Estimates for ideal, clean interfaces

| formula | functional | remark | result |
|---|---|---|---|
| Na(110) on SnO2-ended BaSnO3(001) (cubic perovskite structure) | ML-predicted r2SCAN+rVV10 | this method failed a lab check: a work of adhesion's change between two substrates | work of separation (WoS) 1.8 J m⁻² |
| Fm3̄m Al(100) on a Pm3̄m YbHg(110) substrate | ML-predicted r2SCAN+rVV10 | - | work of interfacial separation 2 J m⁻² |
| I-43d Y2C3(100) on Fm-3m Ca(100) | ML-predicted r2SCAN+rVV10 | - | work of interfacial separation 1.7 J m⁻² |
| Fm3̄m ThN(100) on a C222₁ Y₃TaO₇(100) substrate | ML-predicted r2SCAN+rVV10 | this method failed a lab check: work of separation | work of interfacial separation 1.7 J m⁻² |